Surrogate-model predictions

Compound; Space group; System; Functional; Remark; Result
bromellite (beryllium oxide); -; Na–Cu complex (Na_Be–Cu_i); surrogate HSE06; shallow levels aren't counted; (2−/0) defect level below the bottom of the conduction band 1.52 eV
monoclinic gallium(III) oxide; -; C–Te complex (C_O–Te_O); ML-predicted HSE06; shallow levels aren't counted; (2−/0) defect level below the bottom of the conduction band 0.06 eV
silicon-I; -; vacancy–Co complex (V_Si–Co_i); ML-HSE06; shallow levels aren't counted; (2−/−) defect level below the bottom of the conduction band 0.03 eV
low quartz (silica); -; Cd–Sc complex (Cd_Si–Sc_Si); ML-HSE06; shallow levels aren't counted; (0/+) defect level below the bottom of the conduction band 7.29 eV
zincblende Si0.5Ge0.5; F-43m; Al–Mg complex (Al_Ge–Mg_Ge), ordered alloy; ML-estimated HSE06; shallow levels aren't counted; (−/0) defect level below the bottom of the conduction band 0.99 eV
C; Fd-3m; B on C's site next to interstitial Ni; ML-predicted HSE06; shallow levels aren't counted; (0/+) defect level below the bottom of the conduction band 5.06 eV
rocksalt magnesium oxide; -; Al–Sn complex (Al_Mg–Sn_Mg); estimated HSE06; shallow levels aren't counted; (−/0) defect level below the bottom of the conduction band 0.3 eV
ordered Hf0.5Zr0.5O2; Pc; Si–Be complex (Si_Zr–Be_i), ordered alloy; estimated HSE06; shallow levels aren't counted; (0/2+) defect level below the bottom of the conduction band 1.38 eV
β-silicon nitride; P63/m; vacancy–Li complex (V_N–Li_i); ML-HSE06; shallow levels aren't counted; (2−/−) defect level below the bottom of the conduction band 0.97 eV
wurtzite GaN; P63mc; La on Ga's site next to interstitial Ni; surrogate HSE06; shallow levels aren't counted; (0/+) defect level below the bottom of the conduction band 1.31 eV
HfO2; Pca21; Mg on Hf's site next to Mo on Hf's site; ML-estimated HSE06; shallow levels aren't counted; (3−/2−) defect level below the bottom of the conduction band 1.23 eV
ZB gallium arsenide; -; vacancy–Mn complex (V_Ga–Mn_i); ML-HSE06; shallow levels aren't counted; (0/+) defect level below the bottom of the conduction band 1.22 eV
α-aluminum oxide; R-3c; C–Cu complex (C_Al–Cu_Al); estimated HSE06; shallow levels aren't counted; (3−/2−) defect level below the bottom of the conduction band 2.36 eV
rutile germania; -; Mg–Sr complex (Mg_Ge–Sr_Ge); ML-estimated HSE06; shallow levels aren't counted; (0/+) defect level below the bottom of the conduction band 3.36 eV
hafnon (hafnium silicate); -; In–Ta complex (In_Si–Ta_Si); ML-predicted HSE06; shallow levels aren't counted; (2−/−) defect level below the bottom of the conduction band 1.14 eV
2H-molybdenum disulphide; P63/mmc; Si–Ta complex (Si_Mo–Ta_Mo); surrogate HSE06; shallow levels aren't counted; (2−/−) defect level below the bottom of the conduction band 0.7 eV
2H-tungsten diselenide; P63/mmc; Re–Re complex (Re_W–Re_W); estimated HSE06; shallow levels aren't counted; (+/2+) defect level below the bottom of the conduction band 0.96 eV
rutile titanium dioxide; P42/mnm; C–H complex (C_O–H_i); ML-predicted HSE06; shallow levels aren't counted; (+/3+) defect level below the bottom of the conduction band 0.86 eV
monoclinic zirconium dioxide; P21/c; Ba–Be complex (Ba_Zr–Be_Zr); estimated HSE06; shallow levels aren't counted; (4−/2−) defect level below the bottom of the conduction band 2.64 eV
4H-SiC; P63mc; Zn on Si's site next to interstitial Mn; ML-HSE06; shallow levels aren't counted; (0/+) defect level below the bottom of the conduction band 2.12 eV
wurtzite aluminum nitride; -; B–Mo complex (B_Al–Mo_Al); estimated HSE06; shallow levels aren't counted; (+/2+) defect level below the bottom of the conduction band 3.65 eV
h-boron nitride; -; Mn–K complex (Mn_B–K_i); ML-predicted HSE06; shallow levels aren't counted; (+/2+) defect level below the bottom of the conduction band 5.16 eV
ZrSiO4; I41/amd; Zn on Si's site next to interstitial H; surrogate HSE06; shallow levels aren't counted; (3−/−) defect level below the bottom of the conduction band 0.72 eV
tetragonal STO; -; Be–Sr complex (Be_Sr–Sr_Ti); ML-predicted HSE06; shallow levels aren't counted; (2−/0) defect level below the bottom of the conduction band 2.2 eV